At the ML-r2SCAN+rVV10 with HSE06 band edges level, P4/mmm SrNb4O6(001) on P63mc GaN(0001)A, fit 3 (remark: this method failed a lab check) shows a p-SBH of 2.50 eV.

At the ML-r2SCAN+rVV10 with HSE06 band edges level, the CuSe<sub>2</sub> (101) (Pnnm)/ScPtSb (100) (F-43m) contact (remark: this method failed a lab check) shows a p-SBH of -0.19 eV.

At the ML-r2SCAN+rVV10 with HSE06 band edges level, the YNi<sub>2</sub> (100) (Fd-3m)/HfSe<sub>2</sub> (0001) (P-3m1) contact (remark: this method failed a lab check) shows a p-SBH of 0.82 eV.

According to ML-r2SCAN+rVV10 with HSE06 band edges, the Ag<sub>2</sub>F (10-10) (P-3m1)/SiS<sub>2</sub> (010) (Ibam) contact (remark: this method failed a lab check) has a p-SBH of 2.62 eV.

According to ML-r2SCAN+rVV10 with HSE06 band edges, the TaSb<sub>2</sub> (001) (C2/m)/CdS (10-10) (P6<sub>3</sub>mc) contact (remark: this method failed a lab check) has a p-SBH of 1.98 eV.

At the ML-r2SCAN+rVV10 with HSE06 band edges level, the YbHg (110) (Pm-3m)/SrAs (10-10) (P-62m) contact (remark: this method failed a lab check) shows a p-SBH of 0.64 eV.

At the ML-r2SCAN+rVV10 with HSE06 band edges level, the Cu (110) (Fm-3m)/SrZn<sub>2</sub>As<sub>2</sub> (0001) (P-3m1) contact, fit 2 (remark: this method failed a lab check) shows a p-SBH of 0.50 eV.

According to ML-r2SCAN+rVV10 with HSE06 band edges, the Na (100) (Im-3m)/MgCl<sub>2</sub> (0001) (P-3m1) contact (remark: this method failed a lab check) has a p-SBH of 6.68 eV.

At the ML-r2SCAN+rVV10 with HSE06 band edges level, the Fe (110) (Im-3m)/B<sub>6</sub>P (0001) (R-3m) contact (remark: this method failed a lab check) shows a p-SBH of 1.99 eV.

At the ML-r2SCAN+rVV10 with HSE06 band edges level, the FeNi<sub>3</sub> (110) (Pm-3m)/BaTiO<sub>3</sub> (110) (P4mm) contact (remark: this method failed a lab check) shows a p-SBH of 3.13 eV.

According to ML-r2SCAN+rVV10 with HSE06 band edges, the Pb (110) (Fm-3m)/Cu<sub>2</sub>GeS<sub>3</sub> (010) (Cc) contact (remark: this method failed a lab check) has a p-SBH of 0.67 eV.

According to ML-r2SCAN+rVV10 with HSE06 band edges, the ThN (100) (Fm-3m)/LiBr (100) (Fm-3m) contact (remark: this method failed a lab check) has a p-SBH of 4.84 eV.

At the ML-r2SCAN+rVV10 with HSE06 band edges level, the IrO<sub>2</sub> (100) (P4<sub>2</sub>/mnm)/ZnWO<sub>4</sub> (010) (P2/c) contact, fit 4 (remark: this method failed a lab check) shows a p-SBH of 2.89 eV.

According to ML-r2SCAN+rVV10 with HSE06 band edges, P42/mnm TaO2(100) on Fm-3m SrO(100), fit 2 (remark: this method failed a lab check) has a p-SBH of 1.34 eV.

At the ML-r2SCAN+rVV10 with HSE06 band edges level, the YSe (100) (Fm-3m)/HfO<sub>2</sub> (001) (P4<sub>2</sub>/nmc) contact (remark: this method failed a lab check) shows a p-SBH of 5.41 eV.

According to ML-r2SCAN+rVV10 with HSE06 band edges, the MoO<sub>2</sub> (101) (P4<sub>2</sub>/mnm)/CsAgO (110) (I4/m) contact (remark: this method failed a lab check) has a p-SBH of 2.42 eV.

According to ML-r2SCAN+rVV10 with HSE06 band edges, Fm-3m TiC(100) on R-3c AlF3(11-20) (remark: this method failed a lab check) has a p-SBH of 7.63 eV.

At the ML-r2SCAN+rVV10 with HSE06 band edges level, the YSi (001) (Cmcm)/Mg<sub>3</sub>P<sub>2</sub> (110) (Ia-3) contact (remark: this method failed a lab check) shows a p-SBH of 1.93 eV.

According to ML-r2SCAN+rVV10 with HSE06 band edges, the TaB<sub>2</sub> (10-11) (P6/mmm)/AgCd<sub>2</sub>GaS<sub>4</sub> (100) (Pmn2<sub>1</sub>) contact (remark: this method failed a lab check) has a p-SBH of 1.75 eV.

At the ML-r2SCAN+rVV10 with HSE06 band edges level, the YB<sub>12</sub> (110) (Fm-3m)/RbLuS<sub>2</sub> (0001) (R-3m) contact, fit 2 (remark: this method failed a lab check) shows a p-SBH of 0.25 eV.

At the ML-r2SCAN+rVV10 with HSE06 band edges level, the TaAs<sub>2</sub> (100) (C2/m)/Al<sub>2</sub>O<sub>3</sub> (01-12) (R-3c) contact (remark: this method failed a lab check) shows a p-SBH of 4.21 eV.

According to ML-r2SCAN+rVV10 with HSE06 band edges, the PrCd (110) (Pm-3m)/BeTe (110) (F-43m) contact (remark: this method failed a lab check; 4f levels left out) has a p-SBH of 1.36 eV.

At the ML-r2SCAN+rVV10 with HSE06 band edges level, the Cu (111) (Fm-3m)/InGaSb<sub>2</sub> (112) (P-4m2) [zincblende (110)] contact (remark: this method failed a lab check) shows a p-SBH of 0.19 eV.

At the ML-r2SCAN+rVV10 with HSE06 band edges level, the NiB (010) (Cmcm)/Al<sub>2</sub>TiO<sub>5</sub> (010) (Cmcm) contact (remark: this method failed a lab check) shows a p-SBH of 3.99 eV.

At the ML-r2SCAN+rVV10 with HSE06 band edges level, Fd-3m LaPt2(111) on R-3m B6O(0001) (remark: this method failed a lab check) shows a p-SBH of 2.43 eV.

At the ML-r2SCAN+rVV10 with HSE06 band edges level, the TiRu (110) (Pm-3m)/BaBr<sub>2</sub> (001) (Pnma) contact (remark: this method failed a lab check) shows a p-SBH of 3.83 eV.

According to ML-r2SCAN+rVV10 with HSE06 band edges, the YGa<sub>2</sub> (10-11) (P6/mmm)/CaO (100) (Fm-3m) contact (remark: this method failed a lab check) has a p-SBH of 3.31 eV.

At the ML-r2SCAN+rVV10 with HSE06 band edges level, the Rh (100) (Fm-3m)/ZrCl<sub>2</sub> (0001) (R3m) contact, fit 2 (remark: this method failed a lab check) shows a p-SBH of 0.46 eV.

At the ML-r2SCAN+rVV10 with HSE06 band edges level, the Sc<sub>5</sub>Si<sub>3</sub> (10-10) (P6<sub>3</sub>/mcm)/CoSb<sub>3</sub> (110) (Im-3) contact (remark: this method failed a lab check) shows a p-SBH of 0.08 eV.

According to ML-r2SCAN+rVV10 with HSE06 band edges, the Sc<sub>2</sub>C (01-11) (P-3m1)/LaCuO<sub>2</sub> (01-12) (R-3m) contact (remark: this method failed a lab check) has a p-SBH of 3.00 eV.

According to ML-r2SCAN+rVV10 with HSE06 band edges, Pnma Co2Si(101) on P-3m1 CaCd2P2(0001) (remark: this method failed a lab check) has a p-SBH of 0.79 eV.

At the ML-r2SCAN+rVV10 with HSE06 band edges level, Fd-3m YPt2(110) on Fm-3m PbPo(111) (remark: this method failed a lab check) shows a p-SBH of 0.36 eV.